a-Ge31As24Te21Se24 by an ML model of a learned potential => mass density (ρ) 4.79 g/cm3
tetragonal Mn2CsCl5 (I4/mcm, no. 140), Cs_Mn–Mn_Cs double antisite, charge: 0 by ML-r²SCAN+rVV10 => ΔE for site exchange of a nearby atom pair 1.91 eV
amorphous Ir0.7La0.3O1.59N0.18 on GaN by ML-r²SCAN with hybrid band edges (remark: a learned potential made the glass; this method failed a lab check) => CBO (Ir0.7La0.3O1.59N0.18 relative to GaN) 0.94 eV
tetragonal PtMg (P4/mmm, no. 123) by ML-r2SCAN => average linear thermal expansion coefficient at room temperature 12.6 10⁻⁶/K
trigonal Rh3LiSi6 (P-3m1, no. 164), (0001)-oriented surface by ML-r2SCAN => surface energy 0.72 J/m²
rhombohedral Ba8Mn3Se4WO24 (R-3m, no. 166), (0001)-oriented surface by ML-r²SCAN+U => surface energy 0.58 J/m²
interface of AlAsSb (Sb content 93.75%) with In0.25Al0.75As0.875P0.125, coherently strained to (001)-oriented Al0.5Ga0.5As0.75Sb0.25 by ML-HSE06 + spin-orbit coupling (remark: this method failed a lab check) => VBO (AlAs0.0625Sb0.9375 − In0.25Al0.75As0.875P0.125) 0.99 eV
a-(Al2O3)0.55(Nb2O5)0.29(Ta2O5)0.16 by ML-r²SCAN+rVV10 (remark: a learned potential made the glass) => mass density (ρ) 4.63 g/cm3
triclinic ZnCr2Sc (P1, no. 1), (011)-oriented surface by ML-r2SCAN => surface energy 1.57 J/m²
PdTe2(0001)/HfGeTe4(010) by ML-r²SCAN+rVV10 with HSE06 band edges (remark: this method failed a lab check) => electron Schottky barrier 0.56 eV
triclinic MnYGeO5 (P-1, no. 2) by ML-r²SCAN+U and HSE06 => ε_inf 4.00
tetragonal Zn2CdSrF8 (I-4, no. 82) by ML-r2SCAN => static εr 12.8